A fitted model's guesses:

## orthorhombic Ta₃CaO₆ (space group Immm, #71)
ML-r2SCAN results
remark: without LO-TO splitting
maximum zone-center phonon frequency (no LO-TO splitting): 710 cm-1

## triclinic FeNb₁₅P₄O₃₆ (space group P1, #1)
ML-r2SCAN+U results
remark: without LO-TO splitting
maximum zone-center phonon frequency (no LO-TO splitting): 1018 cm-1

## tetragonal caesium perbromate (CsBrO₄) (space group I4₁/amd, #141)
ML-HSE06 results
remark: without LO-TO splitting
maximum zone-center phonon frequency (no LO-TO splitting): 948 cm-1

## hexagonal PdNi₂Ba₃O₉ (space group P6₃/mmc, #194)
ML-r2SCAN+U results
remark: without LO-TO splitting
maximum zone-center phonon frequency (no LO-TO splitting): 676 cm-1

## K2Na2BeP2 (space group C2/m)
ML-r2SCAN+rVV10 results
remark: without LO-TO splitting
maximum zone-center phonon frequency (no LO-TO splitting): 891 cm-1

## trigonal HgSr₂F₆ (space group P-3m1, #164)
ML-r2SCAN0 results
remark: without LO-TO splitting
maximum zone-center phonon frequency (no LO-TO splitting): 403 cm-1

## rhombohedral Ni₆SbO₁₂ (space group R-3, #148)
ML-r2SCAN results
remark: without LO-TO splitting
maximum zone-center phonon frequency (no LO-TO splitting): 712 cm-1

## trigonal ReN₂H (space group P3m1, #156)
ML-r2SCAN results
remark: without LO-TO splitting
maximum zone-center phonon frequency (no LO-TO splitting): 2634 cm-1

## PdSc3O6 (space group R-3)
ML-r2SCAN+U results
remark: without LO-TO splitting
maximum zone-center phonon frequency (no LO-TO splitting): 662 cm-1

## triclinic Ta₈NaK₇O₁₆F₁₆ (space group P1, #1)
ML-r2SCANh results
remark: without LO-TO splitting
maximum zone-center phonon frequency (no LO-TO splitting): 983 cm-1

## MgAl4SnMoO12 (space group P21/c)
ML-r2SCAN results
remark: without LO-TO splitting
maximum zone-center phonon frequency (no LO-TO splitting): 907 cm-1

## triclinic V₁₆Zn₁₅MgO₄₈ (space group P1, #1)
ML-r2SCAN+U results
remark: without LO-TO splitting
maximum zone-center phonon frequency (no LO-TO splitting): 826 cm-1

## trigonal HfGa₅Y₃O₁₄ (space group P321, #150)
ML-r2SCAN results
remark: without LO-TO splitting
maximum zone-center phonon frequency (no LO-TO splitting): 772 cm-1

## AgCd2GaS4 (space group Cm)
ML-r2SCAN+rVV10 results
remark: without LO-TO splitting
maximum zone-center phonon frequency (no LO-TO splitting): 370 cm-1

## monoclinic Ru₃P₄ (space group C2/m, #12)
ML-r2SCAN results
remark: without LO-TO splitting
maximum zone-center phonon frequency (no LO-TO splitting): 462 cm-1

## triclinic FeInNbGd₄SbO₁₄ (space group P-1, #2)
ML-r2SCAN results
remark: without LO-TO splitting
maximum zone-center phonon frequency (no LO-TO splitting): 766 cm-1